Formula & Space group & Case & Theory & Result \\
\hline
SrPdCuSi2(001) surface & No. 119 & - & ML-RPBE & adsorption energy of CO by RPBE -0.8 eV \\
NbMo3Ge4(211) surface & No. 38 & - & ML-RPBE & adsorption energy of O by RPBE -0.9 eV \\
VInGe(113) surface & No. 43 & - & an ML model of the study of adsorption in HSE06 (starting from r2SCAN's structures) & adsorption energy of S by HSE06 -1.8 eV \\
Ir3Ga2(01-11) surface & No. 164 & - & an ML model of the study of adsorption in HSE06 (starting from r2SCAN's structures) & adsorption energy of OH by HSE06 0.0 eV \\
Sr6InGa2 & Immm & (010) surface & an ML model of the study of adsorption in HSE06+D4 (starting from r2SCAN+rVV10's structures) & adsorption energy of S by HSE06+D4 -3.2 eV \\
VRh7(111) surface & No. 225 & - & ML-RPBE & adsorption energy of OH by RPBE -0.3 eV \\
apatite-type barium chlorovanadate(12-30) surface & - & - & ML-RPBE & adsorption energy of H by RPBE 0.4 eV \\
BiVO4 & I41/amd & (100) surface & an ML model of the study of adsorption in HSE06+D4 (starting from r2SCAN's structures) & adsorption energy of OH by HSE06+D4 2.4 eV \\
Y4MgSe5(110) surface & No. 87 & - & ML-RPBE & adsorption energy of OH by RPBE -1.8 eV \\
YPt4Si2 & Cmmm & (010) surface & ML-RPBE & adsorption energy of C by RPBE 2.9 eV \\
Mn3Fe8Ge5(110) surface & No. 221 & - & ML-RPBE & adsorption energy of H by RPBE -0.8 eV \\
In2AlSb3(001) surface & No. 115 & - & an ML model of the study of adsorption in HSE06 (starting from r2SCAN's structures) & adsorption energy of F by HSE06 -0.1 eV \\